| formula | symmetry | case | functional | remark | result |
|---|---|---|---|---|---|
| hexagonal Mg(10-10) on rhombohedral ZnSnO3(11-20) | - | - | ML-r2SCAN+rVV10 | this method failed a lab check | work of separation per unit area 2.96 J/m² |
| cubic Ge(111) on cubic Cr(110), coincidence cell 2 | - | - | ML-r2SCAN+rVV10 | this method failed a lab check | work of separation per unit area 3.22 J/m² |
| Ga3 Mg26 Ni2 Rh1 Sn3 | C2/m | - | ML-r2SCAN | - | predicted Eg 0.00 eV |
| ordered In0.5Al0.5F2 | Cmcm | - | ML-r2SCAN | - | ion-clamped dielectric constant 2.96 |
| Al2 B1 | I4/m | (101) surface plane | ML-r2SCAN | - | specific surface energy 1.22 J/m² |
| Ce1 K4 S8 Y3 | R-3m | - | ML-r2SCAN+rVV10 | - | modulus of rigidity (G) 31.2 GPa |
| W3Sn–Al2O3 interface, with 7 interfacial O atoms per nm² | - | - | ML-r2SCAN | a learned potential made the glass; this method failed a lab check | effective work function (EWF) 5.00 eV |
| F-43m ZnS(110) on P63/mmc MoSe2(0001) | - | - | ML-r2SCAN+rVV10 | this method failed a lab check | work of separation per unit area 0.26 J/m² |
| Ag1 La2 Mg1 | P4/mmm | - | ML-PBEsol | - | ρ(300 K) 59 μΩ-cm |
| BaHf0.25Ti0.75O3/SrSnO3 on Ba0.5Pb0.5SnO3(001) | - | - | an ML model of a dielectric-dependent hybrid+SOC | this method failed a lab check | barrier height for electrons going from BaHf0.25Ti0.75O3 to SrSnO3 0.04 eV |
| Be3Ti–ZrO2 interface, with 7 interfacial O atoms per nm² | - | - | ML-r2SCAN | a learned potential made the glass | ideal work of separation with unrelaxed surfaces 3.31 J/m² |
| PtGe on top of 4H-SiC(000-1) | - | - | ML-r2SCAN with HSE06 band edges | this method failed a lab check | electron barrier height 1.16 eV |